Calculated results with some random noise added

β-gallium sesquioxide, Ge_Ga-Mg_Ga associate | approximate HSE06 hybrid DFT | pair binding energy (Ge_Ga[+] + Mg_Ga[0] -> (Ge_Ga–Mg_Ga)[+], isolated defects minus complex) -0.19 eV
h-boron nitride, B_N-Mg_B associate | approximate HSE06 hybrid DFT (remark: B_N–Mg_B(+3) may not be converged; B_N(+1) may not be converged) | pair binding energy (B_N[+] + Mg_B[+] + h⁺ -> (B_N–Mg_B)[3+], isolated defects minus complex) 7.83 eV
zinc-blende SiGe (F-43m), P on Ge's site next to a vacancy of Si, an ordered alloy | approximate HSE06 hybrid DFT | pair binding energy (Fermi level in the middle of the gap, isolated defects minus complex) 0.7 eV
α-aluminum(III) oxide, Ge_Al-Hᵢ associate | approximate HSE06 hybrid DFT | pair binding energy (neutral defects, isolated defects minus complex) 2.26 eV
4H-SiC (P63mc), Cl on C's site next to N on C's site | approximate HSE06 hybrid DFT | pair binding energy (Cl_C[0] + N_C[+] -> (Cl_C–N_C)[+], isolated defects minus complex) 0.44 eV
rutile germanium(IV) oxide (P4₂/mnm, #136), Al_Ge-Ga_Ge associate | approximate HSE06 hybrid DFT | pair binding energy (Al_Ge[-] + Ga_Ge[-] -> (Al_Ge–Ga_Ge)[2-], isolated defects minus complex) -0.26 eV
ZrSiO4 (I41/amd), F on O's site next to F on O's site | approximate HSE06 hybrid DFT (remark: F_O–F_O(0) has rearranged away from the named sites; the host may rearrange around F_O–F_O(0); the host may rearrange around F_O(-1)) | pair binding energy (F_O[-] + F_O[+] -> (F_O–F_O)[0], isolated defects minus complex) 1.01 eV
diamond cubic elemental silicon (Fd3̄m, #227), Ge_Si-Clᵢ associate | approximate HSE06 hybrid DFT | pair binding energy (Fermi level in the middle of the gap, isolated defects minus complex) -0.24 eV
wurtzite aluminium nitride, B_Al-Zr_Al associate | approximate HSE06 hybrid DFT (remark: some electrons of B_Al–Zr_Al(-2) may be the host's own) | pair binding energy (Fermi level at the conduction band minimum, isolated defects minus complex) 0.71 eV
2H-moly disulfide, O_S-Ti_Mo associate | approximate HSE06 hybrid DFT | pair binding energy (O_S[0] + Ti_Mo[2-] -> (O_S–Ti_Mo)[2-], isolated defects minus complex) -0.05 eV
diamond-cubic germanium (Fd3̄m, #227), Bi_Ge-Hᵢ associate | approximate HSE06 hybrid DFT | pair binding energy (neutral defects, isolated defects minus complex) 1.58 eV
2H-tungsten(IV) selenide, N_Se-V_Se associate | approximate HSE06 hybrid DFT | pair binding energy (neutral defects, isolated defects minus complex) 0.84 eV
zinc blende ZnS (F4̄3m, #216), Al_Zn-Cl_S associate | approximate HSE06 hybrid DFT (remark: the host may rearrange around Al_Zn–Cl_S(0)) | pair binding energy (Al_Zn[+] + Cl_S[+] + 2 e⁻ -> (Al_Zn–Cl_S)[0], isolated defects minus complex) 0.59 eV
ordered Hf₀.₅Zr₀.₅O₂ (Pc, #7), Al_Hf-W_Hf associate, chemically ordered alloy | approximate HSE06 hybrid DFT | pair binding energy (Al_Hf[-] + W_Hf[0] -> (Al_Hf–W_Hf)[-], isolated defects minus complex) 0.12 eV
alpha-quartz silicon(IV) oxide, N_O-Cuᵢ associate | approximate HSE06 hybrid DFT | pair binding energy (N_O[0] + Cuᵢ[2+] -> (N_O–Cuᵢ)[2+], isolated defects minus complex) 0.95 eV
monoclinic ZrO2 (P21/c), Sc on Zr's site next to Ti on Zr's site | approximate HSE06 hybrid DFT | pair binding energy (Sc_Zr[0] + Ti_Zr[0] -> (Sc_Zr–Ti_Zr)[0], isolated defects minus complex) -0.05 eV
monoclinic hafnium(IV) oxide, La_Hf-N_O associate | approximate HSE06 hybrid DFT | pair binding energy (La_Hf[-] + N_O[-] -> (La_Hf–N_O)[2-], isolated defects minus complex) -0.01 eV
HfSiO₄ (hafnium(IV) silicate) (I4₁/amd, #141), Si_Hf-Si_Hf associate | approximate HSE06 hybrid DFT (remark: some electrons of Si_Hf–Si_Hf(-4) may be the host's own; Si_Hf–Si_Hf(-4) may not be converged) | pair binding energy (Si_Hf[2-] + Si_Hf[2-] -> (Si_Hf–Si_Hf)[4-], isolated defects minus complex) 0.15 eV
zinc blende gallium monoarsenide (F4̄3m, #216), Se_As-Si_As associate | approximate HSE06 hybrid DFT | pair binding energy (neutral defects, isolated defects minus complex) 1.58 eV
InGaZnO₄ (indium gallium zinc oxide) (P2/m, #10), V_Zn-V_Zn associate, chemically ordered alloy | approximate HSE06 hybrid DFT (remark: v_Zn–v_Zn(-4) may not be converged; v_Zn–v_Zn can rearrange into a lower defect) | pair binding energy (V_Zn[2-] + V_Zn[2-] -> (V_Zn–V_Zn)[4-], isolated defects minus complex) -1.09 eV
zinc blende gallium(III) antimonide (F4̄3m, #216), Zn_Ga-V_Sb associate | approximate HSE06 hybrid DFT (remark: v_Sb can rearrange into a lower defect) | pair binding energy (Fermi level in the middle of the gap, isolated defects minus complex) 0.78 eV
hexagonal lanthanum sesquioxide, Ge_La-V_O associate | approximate HSE06 hybrid DFT | pair binding energy (Fermi level in the middle of the gap, isolated defects minus complex) 0.15 eV
sinoite (disilicon dinitride oxide), Al_Si-C_N associate | approximate HSE06 hybrid DFT | pair binding energy (Al_Si[0] + C_N[0] -> (Al_Si–C_N)[0], isolated defects minus complex) -0.13 eV
diamond (carbon), B_C-V_C associate | approximate HSE06 hybrid DFT | pair binding energy (Fermi level at the valence band maximum, isolated defects minus complex) 3.06 eV